| Formula | Space group | Theory | Work function φ [eV] |
|---|---|---|---|
| Ga3Fe(111) surface | Pm-3n, #223 | ML-PBEsol | 4.4 |